Estimated by a model fitted to DFT

| Crystal | Theory | Remark | Work of separation [J/m²] |
|---|---|---|---|
| NdCd(110) (Pm3̄m) grown on AlF₃(101̄4) (R3̄c) | ML-predicted r2SCAN+rVV10 | this method failed a lab check: work of separation | 0.99 |
| ThNi₂(0001) (P6/mmm) grown on HoMg(110) (Pm3̄m) | ML-predicted r2SCAN+rVV10 | - | 3.23 |
| Pt₂B(0001) (P6₃/mmc) grown on Li₂S(111) (Fm3̄m) | ML-predicted r2SCAN+rVV10 | this method failed a lab check: work of separation | 1.25 |
| YbHg(110) (Pm3̄m) grown on GaGeTe(0001) (R3̄m) | ML-predicted r2SCAN+rVV10 | this method failed a lab check: work of separation | 0.93 |
| Nb(100) (Im3̄m) grown on SrMg₂N₂(101̄1) (P3̄m1) | ML-predicted r2SCAN+rVV10 | this method failed a lab check: work of separation | 1.71 |
| Al3Sc(111) on Ta-ended TaB2(0001) (aluminium diboride structure) | ML-predicted r2SCAN+rVV10 | this method has passed no lab check, and failed one on pairs that react | 3.98 |
| Pm-3m RuAl(100) on P63/mmc Tc(10-10) | ML-predicted r2SCAN+rVV10 | - | 5.29 |
| Li(110) (Im3̄m) grown on BaWO₄(112) (I4₁/a) | ML-predicted r2SCAN+rVV10 | this method failed a lab check: work of separation | 0.89 |
| Sb₂Te(0001) (P3̄m1) grown on WB(001) (I4₁/amd) | ML-predicted r2SCAN+rVV10 | - | 1.2 |
| I4/mmm In(101) on Fm-3m AgBr(100) | ML-predicted r2SCAN+rVV10 | this method failed a lab check: work of separation | 0.71 |
| Y₂C(0001) (R3̄m) grown on NbPd₃(112) (I4/mmm) | ML-predicted r2SCAN+rVV10 | - | 3.19 |
| MgPd(111) (Pm3̄m) grown on NdGa₂(0001) (P6/mmm) | ML-predicted r2SCAN+rVV10 | - | 3.26 |
| PtGe(001) (Pnma) grown on Ba₂ZnO₃(001) (C2/c) | ML-predicted r2SCAN+rVV10 | this method failed a lab check: work of separation | 1.26 |
| YGa₂(101̄1) (P6/mmm) grown on Ru(0001) (P6₃/mmc) | ML-predicted r2SCAN+rVV10 | - | 3.37 |
| interface between Pb(111) and Sn-ended Zr₂SnC(0001) (211 MAX type) | ML-predicted r2SCAN+rVV10 | this method has passed no lab check, and failed one on pairs that react | 1.55 |
| 4H SiC(0001)B grown on Na₂PtO₂(011) (Immm) | ML-predicted r2SCAN+rVV10 | - | 1.82 |
| PdTe₂(0001) (P3̄m1) grown on InBi(001) (P4/nmm) | ML-predicted r2SCAN+rVV10 | - | 0.47 |
| P63/mmc NiSb(0001) on P6/mmm YCo5(0001) | ML-predicted r2SCAN+rVV10 | - | 3.77 |
| TaAs₂(201̄) (C2/m) grown on CuAl₂(110) (I4/mcm) | ML-predicted r2SCAN+rVV10 | - | 1.95 |
| HfB₁₂(111) (Fm3̄m) grown on RuAl(100) (Pm3̄m) | ML-predicted r2SCAN+rVV10 | - | 6.68 |
| HoMg(110) (Pm3̄m) grown on BaSnF₆(112̄0) (R3̄) | ML-predicted r2SCAN+rVV10 | this method failed a lab check: work of separation | 3.31 |
| PrPt₂(110) (Fd3̄m) grown on Nb₃S₄(101̄0) (P6₃/m) | ML-predicted r2SCAN+rVV10 | - | 2.11 |
| V₂GaC(0001) (P6₃/mmc) grown on KAuO₂(011) (Pmmm) | ML-predicted r2SCAN+rVV10 | this method failed a lab check: work of separation | 4.43 |
| I4/mcm Co2B(110) on Fm-3m Pd(111) | ML-predicted r2SCAN+rVV10 | - | 4.19 |
| Nb₃Pt(111) (Pm3̄n) grown on K₂Se₃(110) (Cmc2₁) | ML-predicted r2SCAN+rVV10 | this method failed a lab check: work of separation | 2.43 |
| P63/mmc Tc(0001) on Fm-3m Ir(100) | ML-predicted r2SCAN+rVV10 | - | 5.87 |
| NbAs(001) (I4₁md) grown on PaAs(100) (Fm3̄m) | ML-predicted r2SCAN+rVV10 | - | 3.41 |
| HfIr₃(111) (Pm3̄m) grown on PdTe₂(0001) (P3̄m1) | ML-predicted r2SCAN+rVV10 | - | 2.3 |
| NiSi₃P₄(100) (I4̄2m) grown on RbCl(100) (Fm3̄m) | ML-predicted r2SCAN+rVV10 | - | 0.21 |
| P4/mmm PdHg(111) on P63/mmc Ru2B3(10-10) | ML-predicted r2SCAN+rVV10 | - | 2.94 |
| ScB₂(0001) (P6/mmm) grown on GaGeTe(0001) (R3̄m) | ML-predicted r2SCAN+rVV10 | this method failed a lab check: work of separation | 1.2 |
| Pm-3m ZrRh3(100) on P63/mmc La(0001) | ML-predicted r2SCAN+rVV10 | - | 4.08 |